Estimated by a model fitted to DFT

estimated r2SCAN+rVV10 gives NiSi₂(110) (Fm3̄m) grown on NdCd(111) (Pm3̄m) a separation work of 2.42 J m-2.
estimated r2SCAN+rVV10 gives CaTi₂O₄(010) (Cmcm) grown on LaPd₃(111) (Pm3̄m) a separation work of 2.05 J m-2.
estimated r2SCAN+rVV10 gives SiC(111)A (F4̄3m) grown on Cs₂SnCl₆(111) (Fm3̄m) a separation work of 0.94 J m-2.
estimated r2SCAN+rVV10 predicts that PtSn(101̄1) (P6₃/mmc) grown on RbLuSe₂(112̄0) (R3̄m) (remark: this method failed a lab check: work of separation) has a separation work of 1.19 J m-2.